Crystal	Space group	System	Method	Remark	Result
WSe2 monolayer contacted by Ni(111)	-	-	ML-r2SCAN+rVV10 with HSE06 band edges	this method failed a lab check	barrier height Φ_Bn 0.83 eV
InTaTeO5(TeO3)	Pca21	-	ML-HSE06 hybrid DFT	-	high-frequency dielectric constant 4.50
Fm-3m Pt(111) on I41/a NbO2(100)	-	-	ML-r2SCAN+rVV10	this method failed a lab check	ideal work of separation (W_sep) 1.85 J m⁻²
amorphous Si87Al13 oxynitride with 5% N	-	-	ML-r2SCAN meta-GGA	a learned potential made the glass	DC dielectric constant 4.28
K2CeBr6	P-3m1	(0001) surface, from the bulk band edges	ML-HSE06 hybrid DFT	-	IP 7.65 eV
WSe2 monolayer contacted by Sb(0001)	-	-	ML-r2SCAN+rVV10	-	unrelaxed work of adhesion 0.26 J m⁻²
Ti2NbGa	Pmn2_1	(010) facet	ML-r2SCAN meta-GGA	-	surface energy σ 2.06 J m⁻²
Mg2Ge2As3P	C2	-	ML-HSE06 hybrid DFT	-	high-frequency dielectric constant 9.1
Sc6Be2FeCoCu6O17	P3m1	-	ML-r2SCAN+U	-	electron effective mass m* 17.8 mₑ
Re3Sr/a-HfSiO4	-	-	ML-r2SCAN meta-GGA	a learned potential made the glass	unrelaxed W_sep 1.92 J m⁻²
Re(0001) bonded to CaF2(110)	-	-	ML-r2SCAN+rVV10 with HSE06 band edges	-	barrier height Φ_Bn 4.12 eV
glassy Sn–Si (75 at.% Sn and 25 at.% Si)	-	-	an ML model of a learned potential	-	ρ 4.92 g/cm3
monolayer MoTe2 on Ti3C2Cl2	-	-	ML-r2SCAN+rVV10 with HSE06 band edges	this method failed a lab check	barrier height Φ_Bn 0.88 eV
Y3GaS6	Cmc2_1	-	ML-r2SCAN meta-GGA	without LO-TO splitting	top zone-centre optical mode 380 cm^-1
Ge0.2Si0.22S0.58 glass	-	-	ML-HSE06 hybrid DFT	a learned potential made the glass	predicted electronic gap not counting tail states 2.84 eV
SnP2O7	P2_1/c	-	ML-r2SCAN meta-GGA	-	valence-band hole effective mass 9.1 mₑ
BiTe2O6	P-31m	-	ML-r2SCAN meta-GGA	-	bulk modulus 115 GPa
Ba0.62Hf0.38O1.38 glass	-	-	ML-r2SCAN+rVV10	a learned potential made the glass	modulus of elasticity 55 GPa
SrAu2O4(110) [I4_1/a] covered by Y2Si2O7(110) [C2/m]	-	-	ML-r2SCAN+rVV10 with HSE06 band edges	-	VBO (film − the substrate) -0.96 eV
Nb5N6	C2/m	(131) facet	ML-r2SCAN meta-GGA	-	E_vac − E_F 3.13 eV
Y2GaSi2	C2/c	(001) facet	ML-r2SCAN meta-GGA	-	surface energy σ 1.16 J m⁻²
amorphous Si80Sr8La7Y5 oxide	-	-	ML-HSE06 hybrid DFT	a learned potential made the glass	predicted E_g (with band tails) 5.74 eV
crystalline Mo3WN4 on amorphous HfO2 with 7 O/nm² between them	-	-	ML-r2SCAN meta-GGA	a learned potential made the glass; this method failed a lab check	effective work function of the metal on the dielectric 5.35 eV
CuZn(110) bonded to rutile-structured TiO2(101)	-	-	ML-r2SCAN+rVV10	this method failed a lab check	separation work 0.89 J m⁻²
Pa3BrO8	C2/m	(001) facet	ML-r2SCAN+rVV10	-	IP 6.68 eV
MgTi8Mo2N4	C2/c	-	ML-HSE06 hybrid DFT	-	predicted energy band gap 0.00 eV
Ti2AlWCl4O5	P321	-	ML-HSE06 hybrid DFT	-	predicted energy band gap 1.42 eV
LiInTe2	I-42d	N on Te's site, in the growth that favours it most	ML-r2SCAN+rVV10 with HSE06 band edges	further charges may be stable	defect formation energy at mid-gap 2.39 eV
junction between InxGa1−xAs (x = 0.4375) and GaAs1−xSbx (x = 0.125) (substrate: InP(001))	-	-	ML-HSE06 with spin–orbit coupling	this method failed a lab check	CBO (second layer − the first layer) 0.17 eV
Tl2Po5	P-31m	-	ML-r2SCAN+rVV10	-	bulk modulus 31.0 GPa
SrTa4Zn2Au2O14	P1	-	ML-r2SCAN and HSE06	-	high-frequency dielectric constant 4.88
ReO3/Si(111) Schottky contact	-	-	ML-r2SCAN with HSE06 band edges	this method failed a lab check	barrier height Φ_Bn 0.55 eV